Surrogate-model predictions

the Ce(111)/SiC(11−20) (4H structure) interface was studied in ML-estimated r2SCAN+rVV10 (remark: this method failed its lab check), where its separation work equals 3.17 J/m2.
Within ML-estimated r2SCAN+rVV10, orthorhombic CuTe(001)/tetragonal TaMoN(001) is found to have an ideal work of separation (W_sep) of 1.1 J/m2.
Fm-3m NbN(100) on I4/mmm WSi2(001) was studied in ML-estimated r2SCAN+rVV10, where its ideal work of separation (W_sep) equals 3.64 J/m2.
Within ML-estimated r2SCAN+rVV10, Fm-3m Pd(110) on I4/mmm TaNi2(110) is found to have an ideal work of separation (W_sep) of 4.7 J/m2.
Within ML-estimated r2SCAN+rVV10, cubic VN(100)/orthorhombic NaAlF4(010) (remark: this method failed a lab check: work of separation) is found to have an ideal work of separation (W_sep) of 0.27 J/m2.
Within ML-estimated r2SCAN+rVV10, rhombohedral CaSnO3(0001)/GaSe(0001) [P-6m2] is found to have an ideal work of separation (W_sep) of 0.32 J/m2.
Within ML-estimated r2SCAN+rVV10, orthorhombic RuB2(110)/cubic MgPd(111) is found to have an ideal work of separation (W_sep) of 3.16 J/m2.
Within ML-estimated r2SCAN+rVV10, cubic MgAu(110)/cubic YIr2(110) is found to have an ideal work of separation (W_sep) of 2.85 J/m2.
Within ML-estimated r2SCAN+rVV10, hexagonal NiAs(10-10)/orthorhombic SrCaSi(100) (remark: this method failed a lab check: work of separation) is found to have an ideal work of separation (W_sep) of 1.74 J/m2.
Within ML-estimated r2SCAN+rVV10, cubic ErMg(100)/trigonal Ta2N(0001) is found to have an ideal work of separation (W_sep) of 3.83 J/m2.
P4/mmm PdHg(101) on I4/mcm RbN3(100) was studied in ML-estimated r2SCAN+rVV10 (remark: this method failed a lab check: work of separation), where its ideal work of separation (W_sep) equals 0.44 J/m2.
Within ML-estimated r2SCAN+rVV10, orthorhombic YSi(111)/monoclinic Nb2Se(001) is found to have an ideal work of separation (W_sep) of 1.38 J/m2.